a-Si<sub>83</sub>Sb<sub>17</sub> / ML-HSE06 hybrid DFT (remark: a learned potential made the glass) / predicted bandgap without tail states: 1.79 eV
Ca<sub>2</sub>In<sub>3</sub>Sb(PO<sub>4</sub>)<sub>6</sub> in No. 146 / ML-r2SCAN+U / bulk modulus K: 94 GPa
Ca<sub>2</sub>PdTiO<sub>6</sub> in No. 14, temperature: 300 K / ML-r2SCAN meta-GGA / lattice thermal conductivity κ<sub>pure</sub> of isotopically pure material: 6.3 W/m·K
Ta<sub>2</sub>Co<sub>2</sub>GaSb in No. 122 / ML-r2SCAN+rVV10 / bulk modulus K: 194 GPa
a-(BaO)<sub>0.62</sub>(SiO<sub>2</sub>)<sub>0.38</sub> / ML-r2SCAN meta-GGA (remark: a learned potential made the glass) / predicted bandgap energy with band tails included: 3.77 eV
YbFe<sub>2</sub>Ga<sub>2</sub> in No. 139 / ML-r2SCAN meta-GGA / bulk modulus K: 86 GPa
BaPdC2 in P41, (110) surface, from the bulk band edges / ML-r2SCAN meta-GGA / VBM depth below vacuum: 2.95 eV
amorphous Ge23Si4Se73 / an ML model of a learned potential / mass density: 3.78 g/cc
Ba<sub>2</sub>CoCuN in No. 123 / ML-r2SCAN meta-GGA / plasma energy: 2.86 eV
YScIrPd in No. 216 / ML-r2SCAN meta-GGA / predicted bandgap energy: 0.00 eV
cubic LiCl (100)/tetragonal GeO<sub>2</sub> (110) / ML-r2SCAN+rVV10 with HSE06 band edges / valence band discontinuity ΔE<sub>v</sub> (positive if higher in LiCl): 0.95 eV
Be2Pd2AsP3 in C2 / ML-G0W0 with spin-orbit coupling / predicted bandgap energy: 0.44 eV
Ca<sub>2</sub>GeZrO<sub>6</sub> in No. 14 / ML-r2SCAN meta-GGA / predicted bandgap energy: 4.94 eV
Co<sub>3</sub>B<sub>4</sub>Ru<sub>4</sub>Pt<sub>2</sub> in No. 129 / ML-r2SCAN meta-GGA / plasma energy: 3.30 eV
junction between PbZrO<sub>3</sub> and BiScO<sub>3</sub>, (001) orientation, at the in-plane lattice constant of LaInO<sub>3</sub> / an ML model of a dielectric-dependent hybrid+SOC (remark: this method failed a lab check) / conduction band discontinuity ΔE<sub>c</sub> (positive if higher in BiScO<sub>3</sub>): -0.21 eV
Mg<sub>2</sub>Ga<sub>2</sub>Ag<sub>2</sub>Te<sub>3</sub>S<sub>3</sub> in No. 5, S-site vacancy / ML-HSE06 hybrid DFT (remark: further charges may be stable) / charge-state transition level (0/−) referenced to the VBM: 1.74 eV
monoclinic ZnSiO<sub>3</sub> (100)/tetragonal HgCdTe<sub>2</sub> (001) [zincblende (100)] / ML-r2SCAN+rVV10 with HSE06 band edges / valence band discontinuity ΔE<sub>v</sub> (positive if higher in ZnSiO<sub>3</sub>): -2.29 eV
La<sub>2</sub>AlGe<sub>2</sub> in No. 12 / ML-r2SCAN meta-GGA / bulk modulus K: 66 GPa
ZrTi15O32 in I-4m2, neutral Ti vacancy, Ti-rich / ML-r2SCAN meta-GGA / formation energy: 12.91 eV
KSc<sub>11</sub>Te<sub>4</sub>IrRh<sub>5</sub> in No. 3, (100) surface / ML-RPBE / adsorption energy of CH<sub>3</sub> calculated with the RPBE functional: 0.60 eV
Sm4RuRh3Ge4 in Pm, (011) surface / ML-r2SCAN meta-GGA / surface energy γ: 1.23 J/m2
AgMg (110) on scheelite-structured BaWO<sub>4</sub> (001) / ML-r2SCAN+rVV10 (remark: this method failed a lab check) / work of separation W<sub>sep</sub>: 0.61 J/m2
Y<sub>2</sub>Mo<sub>4</sub>O<sub>15</sub> in No. 14 / ML-r2SCAN+U / bulk modulus K: 45.8 GPa
a-Si<sub>0.5</sub>Y<sub>0.36</sub>Sc<sub>0.14</sub>O<sub>1.572</sub>N<sub>0.118</sub> / ML-HSE06 hybrid DFT (remark: a learned potential made the glass) / predicted bandgap energy with band tails included: 5.05 eV